Formula	Space group	System	Theory	Electron band mass [m_0]
SrGe4O9	R32	-	ML-r²SCAN, without spin-orbit coupling, over all directions	0.39
Cs9 O12 Rb3 Tl4	P-1	-	ML-r2SCAN meta-GGA	0.52
Cu1 Fe1 O4 P1	Pnma	-	ML-r²SCAN+U	1.10
NaNd2IrO6	P21/c	-	ML-r2SCAN meta-GGA	10.4
FrK5Br6	C2/m	-	ML-r²SCAN+rVV10	0.37
Ca15 La2 O45 W9	P3m1	-	ML-r2SCAN meta-GGA	4.0
Li7GaCr6O14	R-3	-	ML-r²SCAN+U	7.6
C10H7BF2N2O2	P-1	-	ML-r²SCAN+rVV10	5.0
Ga5 S21 Y9	R3	-	ML-r2SCAN meta-GGA	1.96
H10 Li1 N6 O6 Si10	P-1	-	ML-r²SCAN+rVV10	2.12
As1 K2 Mg2 P1	P4mm	-	ML-r²SCAN+rVV10	0.236
Ag1 As2 O12 P1 Pd1 Zn3	P-1	-	ML-r²SCAN+rVV10	5.9
Cl2 Mn2 Te1	P63/mmc	-	ML-r²SCAN+rVV10	1.13
Mg1 Na4 O6 W1	P-1	-	ML-r2SCAN meta-GGA	3.1
Mg3 O2 S1	Cmcm	-	ML-r²SCAN+rVV10	0.34
OAs4	P21/c	carriers: electrons	ML-HSE06 with spin-orbit coupling where it matters, over all directions	0.47
Cl13 F1 Ge1 Hg3 Rb4	P1	-	ML-r²SCAN+rVV10	0.61
Rb3Be2PaTe6	P-3m1	-	ML-r2SCAN meta-GGA	7.5
(NH4)2C6O8N6	C2/m	-	ML-r²SCAN+rVV10	3.1
CdC4N2H4Cl2	C2/m	-	ML-r²SCAN+rVV10	2.73
Cs2 Li2 Rh2 S6	C2/m	-	ML-r²SCAN+rVV10	2.62
C8H17TbO2	P21	-	ML-r²SCAN+rVV10	4.2
CaGe2	Pnma	-	ML-r2SCAN meta-GGA	0.34
La3 N3 O4 Sn2	Imm2	-	ML-r2SCAN meta-GGA	0.40
Na5H7S4O18	P-1	-	ML-r2SCAN meta-GGA	0.55
F8 Rb1 Tc1	P4332	-	ML-r2SCAN meta-GGA	19.1
O5 Sc2 Te1	P21/c	-	ML-r2SCAN meta-GGA	2.06
Mg4 Mn1 S5	C2/m	-	ML-r2SCAN meta-GGA	0.98
cesium hexafluoromanganate(IV)	P-3m1	-	ML-r²SCAN+U	17.9
S1 Se1 Sn1 Tl2	P21/m	-	ML-r²SCAN+rVV10	0.257
Cl8 S9 Sb4	I4mm	-	ML-r²SCAN+rVV10	1.69
Ga6 O13 S1 Sr2	P2/m	-	ML-r²SCAN, without spin-orbit coupling, over all directions	0.50